# Learned estimates of DFT results for materials that may not exist (not calculations)

orthorhombic Er2HfS5 [Pnma, No. 62], fluorine incorporated on the sulfur sublattice (F(S)) / ML-r2SCAN with HSE06 band edges (remark: further charges may be stable; 4f levels left out) / (+/0) charge transition level above the VBM 2.06 eV
orthorhombic MgHg2Se3 [Cmc21, No. 36], mercury-on-selenium antisite (Hg(Se)) / ML-DD-RSH-CAM (remark: further charges may be stable) / (+/0) charge transition level above the VBM 1.46 eV